Crystal; Space group; Theory; Interband imaginary permittivity ε″ at 2 eV
Ti₅AlSb₃; P6₃/mcm; ML-DFT (r2SCAN); 17.1
La₅TaS₅; C2/m; ML-r2SCAN+rVV10; 5.68
TaBe₂Ga₅Ru₇W; P3̄1m; ML-DFT (r2SCAN); 20.9
V₅ZrIn₄; P4/mmm; ML-DFT (r2SCAN); 22.6
Nb2CuSe2; P-3m1; ML-r2SCAN+rVV10; 14.4
Sr₂Al₃Sn; R3̄m; ML-DFT (r2SCAN); 16.2
Zr₂MgRu₃; Cmmm; ML-DFT (r2SCAN); 18.2
LiGaGe; P6₃mc; ML-r2SCAN+rVV10; 19.1
Ba₃Pt₂Ge₄; C2/m; ML-DFT (r2SCAN); 11.1
Sr2Au4Zn5; Fmmm; ML-DFT (r2SCAN); 13.6
La₂ZnSn₃; Pmm2; ML-DFT (r2SCAN); 17.2
Sc₂CaTiO; P4/mmm; ML-DFT (r2SCAN); 15.2
VNb₂Ti₈; C2/m; ML-DFT (r2SCAN); 20.4
Y₂MnCo₃; P4̄3n; ML-DFT (r2SCAN); 23.3
TaGeAs; P4/nmm; ML-DFT (r2SCAN); 16.7
SrCaPtGa; Pmma; ML-DFT (r2SCAN); 9.8